Surrogate-model predictions for known or invented materials.

a-(TiO2)0.589(TeO2)0.242(GeO2)0.116(Nb2O5)0.053 by ML-r2SCAN with HSE06's shift (remark: a learned potential made the glass; this method failed a lab check) → predicted Tauc optical gap 3.8 eV
a-SiO2–ZrO2–HfO2 (71 mol% SiO2, 20 mol% ZrO2, 9 mol% HfO2) by ML-r2SCAN with HSE06's shift (remark: a learned potential made the glass; this method failed a lab check) → predicted Tauc optical gap 5.9 eV
a-Si0.75La0.19B0.06O1.74N0.09 by ML-r2SCAN with HSE06's shift (remark: a learned potential made the glass; this method failed a lab check) → predicted Tauc optical gap 6.2 eV
amorphous B80La14Cu6 oxide by ML-r2SCAN with HSE06's shift (remark: a learned potential made the glass; this method failed a lab check) → predicted Tauc optical gap 5.6 eV
a-Ta2O5–HfO2 (73.9 mol% Ta2O5, 26.1 mol% HfO2) by ML-r2SCAN with HSE06's shift (remark: a learned potential made the glass; this method failed a lab check) → predicted Tauc optical gap 4.7 eV
amorphous B62C30Ba8 oxide by ML-r2SCAN with HSE06's shift (remark: a learned potential made the glass; this method failed a lab check) → predicted Tauc optical gap 6.5 eV
a-Ge34Sb14Te52 (at.%) by ML-r2SCAN with HSE06's shift (remark: a learned potential made the glass; this method failed a lab check) → predicted Tauc optical gap 0.4 eV
glassy Hf13.5Al8.3Ti6.6Si6.2O65.3 by ML-r2SCAN with HSE06's shift (remark: a learned potential made the glass; this method failed a lab check) → predicted Tauc optical gap 4.4 eV
amorphous As4Se84Te12 by ML-r2SCAN with HSE06's shift (remark: a learned potential made the glass; this method failed a lab check) → predicted Tauc optical gap 1.2 eV
amorphous La43Ti26Bi20Zr11 oxide by ML-r2SCAN with HSE06's shift (remark: a learned potential made the glass; this method failed a lab check) → predicted Tauc optical gap 3.9 eV
amorphous La53Ta39Zr8 oxide by ML-r2SCAN with HSE06's shift (remark: a learned potential made the glass; this method failed a lab check) → predicted Tauc optical gap 5.1 eV
amorphous Ta78Zr22 oxide by ML-r2SCAN with HSE06's shift (remark: a learned potential made the glass; this method failed a lab check) → predicted Tauc optical gap 4.7 eV
a-Ge32Se39S29 (at.%) by ML-r2SCAN with HSE06's shift (remark: a learned potential made the glass; this method failed a lab check) → predicted Tauc optical gap 1.8 eV
a-SnO2–In2O3–ZnO–ZrO2 (80 mol% SnO2, 5.3 mol% In2O3, 7.4 mol% ZnO, 7.4 mol% ZrO2) by ML-r2SCAN with HSE06's shift (remark: a learned potential made the glass; this method failed a lab check) → predicted Tauc optical gap 2.4 eV
amorphous Sn86Si14 oxide by ML-r2SCAN with HSE06's shift (remark: a learned potential made the glass; this method failed a lab check) → predicted Tauc optical gap 2.5 eV
amorphous Si79Co21 oxynitride with 33% N by ML-r2SCAN with HSE06's shift (remark: a learned potential made the glass; this method failed a lab check) → predicted Tauc optical gap 4.2 eV
a-Ga17As52Se31 (at.%) by ML-r2SCAN with HSE06's shift (remark: a learned potential made the glass; this method failed a lab check) → predicted Tauc optical gap 1.1 eV
amorphous B32Zr23Al24Si21 oxide by ML-r2SCAN with HSE06's shift (remark: a learned potential made the glass; this method failed a lab check) → predicted Tauc optical gap 5.7 eV
amorphous Sb14Ge5Se59Te22 by ML-r2SCAN with HSE06's shift (remark: a learned potential made the glass; this method failed a lab check) → predicted Tauc optical gap 1.0 eV
a-MgO0.47N0.35 by ML-r2SCAN with HSE06's shift (remark: a learned potential made the glass; this method failed a lab check) → predicted Tauc optical gap 2.5 eV
amorphous Ti39Ta32Al29 oxide by ML-r2SCAN with HSE06's shift (remark: a learned potential made the glass; this method failed a lab check) → predicted Tauc optical gap 4.3 eV
a-La0.9Zr0.1O1.03N0.34 by ML-r2SCAN with HSE06's shift (remark: a learned potential made the glass; this method failed a lab check) → predicted Tauc optical gap 3.0 eV
amorphous Sb18Ge6S57Te19 by ML-r2SCAN with HSE06's shift (remark: a learned potential made the glass; this method failed a lab check) → predicted Tauc optical gap 1.2 eV
a-Ta0.45Si0.29La0.26O1.07N0.68 by ML-r2SCAN with HSE06's shift (remark: a learned potential made the glass; this method failed a lab check) → predicted Tauc optical gap 3.6 eV